Formula, Symmetry, Theory, Result
FeGeSe2, Pnma, ML-r2SCAN+rVV10, largest local moment 3.2 μ_B
C6H16FeN2O6P2, P-1, ML-r2SCAN+rVV10, estimated Eg^dir 2.0 eV
Sc5Se6Sn, C2/m, ML-r2SCAN+rVV10, ε2^inter(0.5 eV) 26
Mn8Mo16Nb4Ta9, P1, ML-r²SCAN, longitudinal speed of sound 5.3 km/s